Estimated by a model fitted to DFT

* Co2FeAl (100) deposited on ScAuSn (100): ML-estimated r2SCAN+rVV10 (remark: this method failed a lab check: work of separation) ideal work of separation (W_sep) 3.18 J m⁻²
* P63/mmc V2AlC(0001) on Fm-3m VN(100): ML-estimated r2SCAN+rVV10 ideal work of separation (W_sep) 4.04 J m⁻²
* beryllium telluride (110) deposited on copper aluminum diselenide (110): ML-estimated r2SCAN+rVV10 ideal work of separation (W_sep) 1.18 J m⁻²
* ruthenium aluminide (111) deposited on platinum silicide (011): ML-estimated r2SCAN+rVV10 ideal work of separation (W_sep) 4.82 J m⁻²
* zinc tungstate (110) deposited on MgAl2C2 (0001): ML-estimated r2SCAN+rVV10 ideal work of separation (W_sep) 1.86 J m⁻²
* praseodymium hexaboride (111) deposited on LaNi2 (111): ML-estimated r2SCAN+rVV10 ideal work of separation (W_sep) 2.26 J m⁻²
* Im-3m W(111) on I41/amd Sn(101): ML-estimated r2SCAN+rVV10 ideal work of separation (W_sep) 3.24 J m⁻²
* film of CuAu (101) on B-terminated molybdenum diboride (0001) (rhombohedral molybdenum diboride structure): ML-estimated r2SCAN+rVV10 (remark: this method has passed no lab check, and failed one on pairs that react) separation work 2.59 J m⁻²